# Values estimated by a neural network for known or invented materials (not first-principles results)

MnAl<sub>17</sub>Ga<sub>18</sub>As<sub>35</sub>S (space group Pm, no. 6) | ML-r2SCAN+rVV10 | predicted electronic band gap 1.22 eV
Rb<sub>2</sub>SnF<sub>8</sub> (space group C2/m, no. 12) | ML-DFT (r2SCAN) | low-frequency dielectric constant 5.10
SiBS<sub>3</sub> (space group C222<sub>1</sub>, no. 20) | ML-DFT (r2SCAN) | bulk modulus K 21.0 GPa
TaN(100)/1L ZrS<sub>2</sub> | ML-r2SCAN+rVV10 with HSE06 band edges (remark: this method failed a lab check) | E<sub>c</sub> − E<sub>F</sub> at the interface 0.36 eV
Mg<sub>2</sub>Ga<sub>3</sub>Ni<sub>6</sub>Ag (100) (space group C2, no. 5) | ML-DFT (r2SCAN) | E<sub>ads</sub>(F) from r2SCAN -1.53 eV
YH2 on α-Ga2O3(11-20) | ML-r2SCAN with HSE06 band edges (remark: this method failed a lab check) | E<sub>c</sub> − E<sub>F</sub> at the interface 0.29 eV
Ba<sub>3</sub>P<sub>3</sub>N<sub>7</sub> (space group P2/c, no. 13), at 300 K | ML-r2SCAN+rVV10 | lattice thermal conductivity without isotope scattering 6.9 W/(m K)
β-AlGa<sub>0.75</sub>In<sub>0.25</sub>O<sub>3</sub>/β-Al<sub>0.75</sub>In<sub>0.5</sub>Ga<sub>0.75</sub>O<sub>3</sub> interface on a (−201) β-Ga<sub>2</sub>O<sub>3</sub> substrate | an ML model of a dielectric-dependent hybrid with spin–orbit coupling (remark: this method failed a lab check) | hole barrier from β-AlIn<sub>0.25</sub>Ga<sub>0.75</sub>O<sub>3</sub> into β-Al<sub>0.75</sub>In<sub>0.5</sub>Ga<sub>0.75</sub>O<sub>3</sub> -0.37 eV